Surrogate-model predictions

Compound & Theory & Remark & Work of separation W$_{sep}$ [J/m²] \\
\hline
Pm-3m TbZn(111) on Fm-3m PbSe(100) & ML-estimated r²SCAN+rVV10 & this method failed a lab check: work of separation & 2.12 \\
film of LuRh$_2$(111) [Fd$\bar{3}$m] on NdCd(111) [Pm$\bar{3}$m] & ML-estimated r²SCAN+rVV10 & - & 3.98 \\
Fm-3m Pt(111) on P-3m1 CaMg2As2(0001) & ML-estimated r²SCAN+rVV10 & this method failed a lab check: work of separation & 2.21 \\
I4/mmm Ca4Bi2O(001) on Pnma SrY2O4(001) & ML-estimated r²SCAN+rVV10 & - & 0.86 \\
film of NbB$_2$(11$\bar{2}$0) [P6/mmm] on FeSe$_2$(010) [Pnnm] & ML-estimated r²SCAN+rVV10 & this method failed a lab check: work of separation & 1.23 \\
film of SrH$_2$(100) [Pnma] on CaGeN$_2$(110) [I$\bar{4}$2d] & ML-estimated r²SCAN+rVV10 & - & 1.3 \\
film of MgSiAs$_2$(110) [I$\bar{4}$2d] on Rb$_2$O(111) [Fm$\bar{3}$m] & ML-estimated r²SCAN+rVV10 & - & 0.42 \\
film of TaNi$_2$(001) [I4/mmm] on InTe(111) [Fm$\bar{3}$m] & ML-estimated r²SCAN+rVV10 & - & 2.24 \\
Pmmn RuB2(100) on Fm-3m Co2MnSi(211) & ML-estimated r²SCAN+rVV10 & - & 4.09 \\
film of TaSi$_2$(10$\bar{1}$1) [P6$_4$22] on PrHg(111) [Pm$\bar{3}$m] & ML-estimated r²SCAN+rVV10 & - & 2.57 \\
Cd(0001) on HfC(110) (rock salt structure) & ML-estimated r²SCAN+rVV10 & this method has passed no lab check, and failed one on pairs that react & 2.51 \\
I4/m Ti5Te4(110) on R-3m Bi2Te2Se(0001) & ML-estimated r²SCAN+rVV10 & this method failed a lab check: work of separation & 0.37 \\